Surrogate-model predictions:

When the (10-11) surface of PrB2 (P6/mmm) is calculated with ML-r²SCAN, the surface energy is 1.2 J m-2.
We ran ML-r2SCAN+rVV10 with HSE06 band edges on monolayer WSSe (S side down) on Ti2CCl2 (remark: this method failed a lab check) and found that its n-type Schottky barrier height is 0.7 eV.
When CaMg2Co9 (R-3m, #166) is calculated with ML-r2SCAN, from the Fermi surface, the average plasma frequency is 4.3 eV.
We ran ML-r²SCAN on paired Ge-on-Si and Si-on-Ge antisites in Sc2FeGeSi (C2/m, #12) (charge: 0) and found that its site-exchange energy for two neighboring atoms is 0.2 eV.
When the junction between In0.5Al0.375Ga0.125P and In0.4375Ga0.5625As on GaAs(001) is calculated with ML-HSE06+SOC (remark: this method failed a lab check), the conduction-band offset (In0.4375Ga0.5625As minus In0.5Al0.375Ga0.125P) is -0.6 eV.
When CaNiPd4 (Cmcm, #63) is calculated with ML-r²SCAN, the ρ(300 K) is 17 μΩ-cm.
We ran ML-r²SCAN on the (001) surface of YZr6N7 (P1) and found that its E_vac − EF is 2.0 eV.
We ran ML-r²SCAN on Zn3FePd20Pt8 (Pmm2) and found that its K0 is 202 GPa.
We ran ML-r2SCAN+rVV10 on C4H32V2O20Ta4Zn (P-1) and found that its E_f is -1.3 eV/atom.
When Pb8P5 (P2_1/c, #14) is calculated with ML-r2SCAN+rVV10, the estimated band gap is 0.0 eV.
We ran ML-r²SCAN on SrSn2GeSe4 (P-1) and found that its clamped-ion permittivity ε∞ computed with the r2SCAN functional is 13.
We ran ML-r2SCAN+rVV10 on As(0001)/monolayer Sb2Te3 and found that its ideal work of separation (unrelaxed) is 0.3 J m-2.
We ran ML-HSE06+SOC on the junction between ZnSe and GaAs0.5Sb0.5 on In0.625Ga0.375P(001) (remark: this method failed a lab check) and found that its valence-band offset (ZnSe minus GaAs0.5Sb0.5) is -1.5 eV.
We ran ML-r²SCAN on Y6Zn3Cu14Si13Ni2 (Amm2) and found that its K0 is 125 GPa.
We ran ML-r2SCAN+rVV10 on a (110)-oriented surface of LiBSe2 (I-42d, #122) and found that its surface energy is 0.5 J m-2.
We ran ML-r²SCAN on paired Rh-on-Ba and Ba-on-Rh antisites in RhBa4 (P3_121, #152) (charge: 0) and found that its site-exchange energy for two neighboring atoms is 3.4 eV.